Calculated results with some random noise added

Within approximate HSE06, In on Si's site next to interstitial Fe in silicon is found to have a binding energy (positive if they attract) (In_Si(-1) + Fe_i(+1) → In_Si–Fe_i(0)) of 1.04 eV.